ML-r²SCAN predicts that the (0001) surface of ScIn2AlO6 (R3) has an E_vac − E_VBM of 6.12 eV. ML-r²SCAN predicts that the (21-30) surface of Y3WO6(BO3) (P63) has an E_vac − E_VBM of 6.22 eV. ML-r²SCAN gives a (110)-oriented surface of Mg₂TiSnO₆ (Fm3̄m, No. 225) an E_vac − E_VBM of 6.90 eV. ML-r2SCAN+U+rVV10 predicts that the (110) surface of ScInFeCoO6 (P213) has an E_vac − E_VBM of 5.74 eV.